compound  functional  remark  work of separation (WoS) [J/m^2]
Mg (0001)/Sc-terminated ScB<sub>2</sub> (0001) (aluminium diboride type) interface  ML-r2SCAN+rVV10  this method failed a lab check  1.92
Ta (110)/MoB (112) (α-MoB type) interface  ML-r2SCAN+rVV10  this method failed a lab check  5.12